zincospiroffite (Zn2Te3O8), Y at the Te position, in the growth that favours it most by ML-r2SCAN with HSE06 band edges (remark: further charges may be stable) -> defect formation energy with EF halfway between the VBM and CBM 1.79 eV